# Machine-learning estimates for real and hypothetical materials

## MgAl2 (P4/nmm), (101) surface
ML-r2SCAN results
surface energy: 0.83 J m-2

## Si3Ge3Se5S2 (Pm, monoclinic)
ML-r2SCAN results
isotopically pure average lattice thermal conductivity at room temperature (r2SCAN, BTE): 2.90 W m⁻¹ K⁻¹